Pb3I3SCl (P21/m) — ML-estimated formation enthalpy per atom: -0.74 eV/atom
Mg0.68Mn0.32SiN2 — ML-estimated band gap: 4.3 eV
ZnCa2As2 — ML-estimated thermal conductivity: 1.9 W/(m K)
YTiS4 — ML-estimated Knoop hardness: 4.6 GPa
ErN5In3 (P212121) — ML-estimated band gap: 0.72 eV
SbHO2 — ML-estimated thermal conductivity: 2.0 W/(m K)
Sn4Cu7P6 — ML-estimated characteristic Debye temperature: 250 K
Fe0.4Sb1.6O4 — ML-estimated formation enthalpy per atom: -1.51 eV/atom
KMn2BF8 — ML-estimated formation enthalpy per atom: -3.09 eV/atom
P-3m1 Na2TiCl6 — ML-estimated lattice parameter: 6.116 angstroms
W0.3Hf0.7Se2 — ML-estimated characteristic Debye temperature: 180 K